ML estimates for possibly hypothetical materials

* trigonal zirconium phosphite in No. 147, missing Zr atom: ML-HSE06 (remark: further charges may be stable) (1+/0) CTL above the VBM 1.25 eV
* tetragonal BaMgAsF in No. 129, La replacing Ba: ML-HSE06 (remark: further charges may be stable) (1+/0) CTL above the VBM 2.15 eV
* cubic Gd₂CdSe₄ in No. 227, missing Cd atom: ML-DD-RSH-CAM (remark: further charges may be stable) (1+/0) CTL above the VBM 0.41 eV
* NaHP2O6 in C2/c, interstitial H: ML-HSE06 (remark: further charges may be stable) (1+/0) CTL above the VBM 4.64 eV
* orthorhombic Ba₂Ge in No. 62, La replacing Ba: ML-HSE06 (remark: further charges may be stable) (1+/0) CTL above the VBM 0.31 eV
* orthorhombic SrHf₂O₅ in No. 63, F replacing O: ML-r2SCAN with HSE06 band edges (remark: further charges may be stable) (1+/0) CTL above the VBM 5.35 eV
* orthorhombic Sm₃GaS₆ in No. 36, Zr replacing Sm: ML-HSE06 (remark: further charges may be stable; 4f levels left out) (1+/0) CTL above the VBM 2.46 eV
* cubic BeZn₃Se₄ in No. 215, Sm replacing Zn: ML-r2SCAN with HSE06 band edges (remark: further charges may be stable; 4f levels left out) (1+/0) CTL above the VBM 2.76 eV
* orthorhombic CsScF₄ in No. 62, missing F atom: ML-DD-RSH-CAM (remark: further charges may be stable) (1+/0) CTL above the VBM 8.80 eV
* Al2Mo3S12 in Pbcn, Mo on Al's site: ML-HSE06 (remark: further charges may be stable) (1+/0) CTL above the VBM 0.68 eV
* cubic boron monophosphide in No. 216, interstitial H: ML-r2SCAN with HSE06 band edges (remark: further charges may be stable) (1+/0) CTL above the VBM 1.15 eV
* rhombohedral Ba₂LaSbO₆ in No. 148, Mn replacing Sb: ML-r2SCAN with HSE06 band edges (remark: further charges may be stable) (1+/0) CTL above the VBM 0.96 eV